Estimates, from a fitted model

# ML-estimated direct band gap [eV]; ML-estimated thermal conductivity κ [W/(m K)]; ML-estimated melting point T_m [K]; ML-estimated bulk modulus [GPa]
Ge₀.₉₉Zn₀.₀₁: 0.83 18 958 70
ScBa₂Te₅In: 1.25 0.69 1354 31.9
RbBa₄Se₂I₅: 3.92 0.70 1166 20.3
Si0.9Ga0.1: 1.31 19 1197 88
Hf₀.₀₃Zr₀.₉₇Se₁.₇₁S₀.₂₉: 1.38 4.0 1538 37.1
(CCl₃OCl₃)₃Sb₂I₉: 2.15 0.68 328 8.5
MgN: 2.70 11 1601 106
NaPrS2: 3.69 2.5 1759 44.2
SrBCuSe3: 2.32 1.2 1131 42.4
LuLi3P2O8: 7.77 2.5 1474 86
GeS₀.₅₄Se₀.₄₆: 1.39 1.5 863 38.8
Sn₀.₉₄In₀.₀₆S: 1.28 1.0 1027 32.8
ordered BeTe₀.₅S₀.₅: 3.35 25 1863 84
Ga₀.₇₅In₀.₂₅As: 1.24 10 1307 69
TlCoSe₂: 0.59 1.2 1008 44.0
Eu₃Ag₂Pb₂S₈: 1.32 0.9 1285 56
Cd₀.₆₉Zn₀.₃₁O: 2.18 6.4 1582 136
GdHSe: 2.24 3.3 1777 83
As₂Se₅: 1.76 1.3 512 13.6
Yb2Te3: 0.70 1.2 1602 48.1
Mg₂Mo₂O₇: 3.56 3.2 1522 86
Be3PSb: 1.80 12 1460 78
Tl2As2SeS3: 1.73 0.64 641 19.2
Si₀.₀₉₆Ge₀.₈₈₂Sn₀.₀₀₆₆Mg₀.₀₁₅₄: 0.95 7.4 945 74
MnCrO2: 2.54 6.5 2028 142
BiSeCl: 1.74 1.0 804 30.0
Fe₃As₂S₇: 1.13 2.7 1024 38.9
Sn3Pd2Se10: 1.06 4.1 956 36.1
NiGe₄Sb₄: 0.50 7.2 741 65
Hg₃TeI₄: 2.11 0.39 618 17.2
Ba₂NCl: 2.12 1.3 1411 43.2